# Output of a DFT surrogate for materials that may not exist

melt-quenched amorphous Hf29Ti2.7Al2O66.3 was studied in ML-DFT (r2SCAN) (remark: a learned potential made the glass), where its static relative permittivity εr equals 19.